Rough figures, taken from calculations and perturbed at random

approximate DFT-r2SCAN predicts that P interstitial migration in hexagonal lanthanum(III) oxide (q = -1) has a (0 0 1) in-plane migration barrier of 1.33 eV.
approximate DFT-r2SCAN predicts that S migration by the interstitial mechanism in ZrO2 (space group P21/c) (monoclinic, charge -2) (remark: r2SCAN's barrier changed by +0.90 eV from the smaller supercell to the larger, so it may not be converged in the cell's size; The r2SCAN search in 240 sites also met a path whose top is at only about 1.1 eV) has a (1 0 0) in-plane migration barrier of 2.17 eV.
approximate DFT-r2SCAN predicts that Ru migration by the vacancy mechanism in Au (space group Fm-3m) (fcc, on Au's site, paired with a vacancy of Au) has an E$_m$ (3D) of 0.71 eV.
approximate DFT-r2SCAN gives Br interstitial migration in diamond-cubic carbon (q = -1) (remark: r2SCAN's barrier changed by +0.36 eV from the smaller supercell to the larger, so it may not be converged in the cell's size) an E$_m$ (3D) of 5.48 eV.
approximate DFT-HSE06 predicts that B interstitial migration in orthorhombic yttrium trifluoride (q = +3) has a [0 1 0] migration barrier of 1 eV.
approximate DFT-HSE06 gives Br interstitial migration in polar orthorhombic hafnium dioxide (q = -1) (remark: In r2SCAN a form with the displaced host atom further from the guest, or the host further rearranged, lies up to 0.3 eV below the lowest compact form) a [0 0 1] migration barrier of 1.01 eV.
approximate DFT-r2SCAN gives O interstitial migration in aluminium arsenide (AlAs) (q = 0) (remark: The program warned of excitonic_instability at the lowest form or on the highest hop, so an electronic state may not be the lowest) an E$_m$ (3D) of 0.97 eV.
approximate DFT-HSE06 predicts that Si interstitial migration in aluminium nitride (AlN) (q = 0) has a (0 0 1) in-plane migration barrier of 1.19 eV.